Machine-learning estimates for known or invented materials (not first-principles results).

We ran ML-r2SCAN on V<sub>2</sub>Na<sub>4</sub>O<sub>7</sub> (C2/m, no. 12) and found that its valence-band hole effective mass is 5.4 m_0. We ran ML-r2SCAN+U on CrAl<sub>19</sub>O<sub>30</sub> (P1, no. 1) and found that its valence-band hole effective mass is 18.4 m_0. When Cu<sub>4</sub>Si<sub>3</sub>O<sub>10</sub> (I4<sub>1</sub>/amd, no. 141) is calculated with ML-r2SCAN+U, the valence-band hole effective mass is 12.1 m_0. We ran ML-r2SCAN on PaZn<sub>2</sub>Cs<sub>3</sub>O<sub>6</sub> (P-3m1, no. 164) and found that its valence-band hole effective mass is 2.32 m_0. We ran ML-r2SCAN+rVV10 on Co<sub>3</sub>In<sub>6</sub>TaK<sub>3</sub>Se<sub>16</sub> (I-42m, no. 121) and found that its valence-band hole effective mass is 7.4 m_0. When Pb<sub>3</sub>Mo<sub>3</sub>Fe<sub>2</sub>F<sub>24</sub> (P6<sub>3</sub>/m, no. 176) is calculated with ML-r2SCAN+U, the valence-band hole effective mass is 20.0 m_0. We ran ML-r2SCAN on ScK<sub>3</sub>Si<sub>2</sub>O<sub>7</sub> (P6<sub>3</sub>/mmc, no. 194) and found that its valence-band hole effective mass is 2.01 m_0. When GaCu3Pd2Cl16 (C2/m) is calculated with ML-r2SCAN+rVV10, the valence-band hole effective mass is 6.6 m_0. When MnHgTe<sub>3</sub>O<sub>12</sub> (P2<sub>1</sub>/c, no. 14) is calculated with ML-r2SCAN+U, the valence-band hole effective mass is 10.1 m_0. When RbVO<sub>8</sub>P<sub>2</sub> (P2<sub>1</sub>/c, no. 14) is calculated with ML-r2SCAN, the valence-band hole effective mass is 10.6 m_0. When VZn<sub>2</sub>Br<sub>4</sub>H<sub>2</sub> (I4/mmm, no. 139) is calculated with ML-r2SCAN+U+rVV10, the valence-band hole effective mass is 8.7 m_0. We ran ML-r2SCAN+rVV10 on Sr<sub>3</sub>SbP (P2<sub>1</sub>/c, no. 14) and found that its valence-band hole effective mass is 1.53 m_0. We ran ML-r2SCAN on TlRb<sub>2</sub>F<sub>3</sub> (C2/m, no. 12) and found that its valence-band hole effective mass is 4.8 m_0. When C12H12Ag2N8Si (P-421c) is calculated with ML-r2SCAN+rVV10, the valence-band hole effective mass is 5.4 m_0. When CsTlI4 (P2_1/c, No. 14) is calculated with ML-r2SCAN+rVV10, the valence-band hole effective mass is 1.72 m_0. We ran ML-r2SCAN on Al<sub>4</sub>Bi<sub>4</sub>Ca<sub>7</sub>O<sub>7</sub> (C2/c, no. 15) and found that its valence-band hole effective mass is 0.43 m_0. We ran ML-r2SCAN on Be3In2Cr12Se24 (I-4m2) and found that its valence-band hole effective mass is 3.3 m_0. We ran ML-r2SCAN+U on Pt<sub>3</sub>ZnCu<sub>4</sub>O<sub>8</sub> (C2/m, no. 12) and found that its valence-band hole effective mass is 2.19 m_0. When TlFr<sub>3</sub>F<sub>6</sub> (I4/mmm, no. 139) is calculated with ML-r2SCAN, the valence-band hole effective mass is 2.64 m_0. We ran ML-r2SCAN+U+rVV10 on VMg<sub>2</sub>Br<sub>6</sub> (P-31m, no. 162) and found that its valence-band hole effective mass is 11.6 m_0. When K6Si2OS6 (Cc) is calculated with ML-r2SCAN+rVV10, the valence-band hole effective mass is 11.5 m_0. When UAgK<sub>2</sub>Br<sub>8</sub> (P2/m, no. 10) is calculated with ML-r2SCAN+U, the valence-band hole effective mass is 3.03 m_0. When Hg<sub>3</sub>Tl<sub>2</sub>Br<sub>8</sub> (C2/m, no. 12) is calculated with ML-r2SCAN+rVV10, the valence-band hole effective mass is 1.62 m_0. When Mn(NH3)2Cl2 (C2/m) is calculated with ML-r2SCAN+U+rVV10, the valence-band hole effective mass is 4.9 m_0. We ran ML-r2SCAN+rVV10 on C14H8Li2O4 (P21/c) and found that its valence-band hole effective mass is 6.3 m_0. We ran ML-r2SCAN on Sr-hardystonite (ZnSr<sub>2</sub>Si<sub>2</sub>O<sub>7</sub>) and found that its valence-band hole effective mass is 3.8 m_0. When BaPO3F (Cm) is calculated with ML-r2SCAN, the valence-band hole effective mass is 5.3 m_0. When C<sub>7</sub>H<sub>9</sub>N<sub>2</sub>NaO<sub>6</sub> (P-1, no. 2) is calculated with ML-r2SCAN, the valence-band hole effective mass is 8.6 m_0. We ran ML-r2SCAN on AlMgBO<sub>4</sub> (I-4, no. 82) and found that its valence-band hole effective mass is 5.2 m_0. When Ra<sub>15</sub>Sb<sub>6</sub>N<sub>4</sub> (P6<sub>3</sub>mc, no. 186) is calculated with ML-r2SCAN+rVV10, the valence-band hole effective mass is 1.66 m_0. When ZnNaKCl<sub>4</sub> (P2<sub>1</sub>/m, no. 11) is calculated with ML-r2SCAN+rVV10, the valence-band hole effective mass is 1.79 m_0. We ran ML-r2SCAN+rVV10 on C<sub>18</sub>H<sub>21</sub>N<sub>6</sub>P (P1, no. 1) and found that its valence-band hole effective mass is 10.7 m_0.